# Values estimated by a neural network for known or invented materials (not simulated directly)

Calculations on the (010) surface of Sr3SnSeS3 (Cm) (from the bulk band edges) with ML-r2SCAN yield an ionization potential (IP) of 3.72 eV.
Calculations on a (103)-oriented F6Mg2Zn surface (No. 58) (from the bulk band edges) with ML-HSE06 yield an ionization potential (IP) of 10.52 eV.
Calculations on the (10-11) surface of Mg7Zn4NiO12 (R-3m) (from the bulk band edges) with ML-r2SCAN yield an ionization potential (IP) of 4.85 eV.
With ML-r2SCAN, we obtain for the (011) surface of Ag2Cu(NO3)4 (P-1) (from the bulk band edges) an ionization potential (IP) of 6.71 eV.
Calculations on a (110)-oriented C7H6Cl4N2O2 surface (No. 9) (from the bulk band edges) with ML-r2SCAN+rVV10 yield an ionization potential (IP) of 6.17 eV.
With ML-HSE06, we obtain for a (10-14)-oriented O15P4Pb5 surface (No. 166) (from the bulk band edges) an ionization potential (IP) of 7.08 eV.
With ML-HSE06, we obtain for a (100)-oriented FeO4Te surface (No. 62) (from the bulk band edges) an ionization potential (IP) of 6.48 eV.
Calculations on the (110) surface of Mg6Ga3Sb3WN14 (I-42m) (from the bulk band edges) with ML-r2SCAN yield an ionization potential (IP) of 5.38 eV.
With ML-r2SCAN+rVV10, we obtain for a (112)-oriented Cs2GeS3 surface (No. 64) (from the bulk band edges) an ionization potential (IP) of 4.73 eV.
With ML-HSE06, we obtain for a (01-1)-oriented CuHg8O16Zn7 surface (No. 2) (from the bulk band edges) an ionization potential (IP) of 6.37 eV.
With ML-r2SCAN, we obtain for the (1-10) surface of La4Zr3Te12 (P-1) (from the bulk band edges) an ionization potential (IP) of 4.98 eV.
Calculations on the (01-12) surface of SeO3 (R-3c) (from the bulk band edges) with ML-r2SCAN yield an ionization potential (IP) of 9.79 eV.
With ML-r2SCAN+U, we obtain for the (11-1) surface of CoAlF5 (C2/m) (from the bulk band edges) an ionization potential (IP) of 8.07 eV.
Calculations on a (20-21)-oriented Ba3HfO9Sn2 surface (No. 164) (from the bulk band edges) with ML-r2SCAN yield an ionization potential (IP) of 5.62 eV.
With ML-r2SCAN+rVV10, we obtain for a (010)-oriented Cd2Mg3Ni2S5Se3Si surface (No. 7) (from the bulk band edges) an ionization potential (IP) of 5.11 eV.
With ML-r2SCAN+rVV10, we obtain for a (111)-oriented AlCoCr4S8 surface (No. 216) (from the bulk band edges) an ionization potential (IP) of 5.16 eV.
Calculations on a (111)-oriented OSiSr3 surface (No. 84) (from the bulk band edges) with ML-HSE06 yield an ionization potential (IP) of 2.35 eV.
With ML-HSE06, we obtain for a (001)-oriented B4BaF16Sr surface (No. 12) (from the bulk band edges) an ionization potential (IP) of 11.29 eV.
With ML-r2SCAN+rVV10, we obtain for a (010)-oriented AlAs3Ga2 surface (No. 9) (from the bulk band edges) an ionization potential (IP) of 5.29 eV.
Calculations on a (100)-oriented BiGaS5Ti surface (No. 33) (from the bulk band edges) with ML-HSE06 yield an ionization potential (IP) of 6.42 eV.
Calculations on a (001)-oriented AsHf7O16 surface (No. 1) (from the bulk band edges) with ML-HSE06 yield an ionization potential (IP) of 7.35 eV.
With ML-HSE06, we obtain for the (10-10) surface of CaSe (P63mc) (from the bulk band edges) an ionization potential (IP) of 5.88 eV.
With ML-HSE06, we obtain for a (110)-oriented Li4P2S7 surface (No. 15) (from the bulk band edges) an ionization potential (IP) of 6.64 eV.
Calculations on a (10-11)-oriented Br6HgRb4 surface (No. 167) (from the bulk band edges) with ML-HSE06 yield an ionization potential (IP) of 6.43 eV.